Machine-learning estimates, not calculations

With ML-predicted HSE, we obtain for a Ta–Li defect pair (Ta_Si–Li_i) in Si an association energy (Fermi level at the conduction band minimum, positive if bound) of 0.31 eV.